Approximate values from a learned model for real and hypothetical materials.

When the GaN (000-1)/Re3B interface is calculated with ML-r²SCAN with HSE06 band edges (remark: this method failed a lab check), the n-type Schottky barrier height is 0.60 eV. When a Ga4Cr2O9(0001) slab (space group P-3c1) is calculated with ML-r²SCAN+U, the valence band maximum below the vacuum level is 5.85 eV. We ran ML-r2SCAN meta-GGA on BiGaO3 (space group R3c) and found that its average linear thermal expansion coefficient at 300 K is 9.1 10⁻⁶/K. When vacancy-mediated Li self-diffusion in KLiTe (space group P4/nmm) (ion charge: 1, path: the easiest) is calculated with ML-HSE06 on a learned potential's paths, the diffusion energy barrier is 0.61 eV. When a Sr2Pt4Si3Sn(31-2) slab (space group C2/m) is calculated with ML-r2SCAN meta-GGA, the surface energy is 0.90 J/m2. When a Na atom occupying an In lattice site in InAlP2 (space group P-4m2) (under the most favorable growth conditions for the defect) is calculated with ML-r²SCAN with HSE06 band edges (remark: further charges may be stable), the defect formation energy with E_F halfway between the VBM and CBM is 2.20 eV. When an isolated Ga solute atom in Sc (space group Im-3m) is calculated with ML-r2SCAN meta-GGA, the solution energy referenced to the solute's elemental chemical potential is -1.24 eV. When a RhLa/HfO2 gate stack, interfacial oxygen 4.5 nm⁻² is calculated with ML-r2SCAN meta-GGA (remark: a learned potential made the glass; this method failed a lab check), the effective work function of the metal on the dielectric is 3.64 eV.